| Crystal | Method | Valence offset (film less substrate) [eV] |
|---|---|---|
| TiO$_{2}$(112) (I4$_{1}$/amd)/Cu$_{2}$CdGeTe$_{4}$(001) heterojunction | ML-r2SCAN+rVV10 with HSE06 band edges | -3.31 |